Fm-3m HfO2(111) on P-3m1 CaMg2As2(10-11) by ML-r2SCAN+rVV10 (remark: this method failed a lab check) => work of separation 0.7 J/m²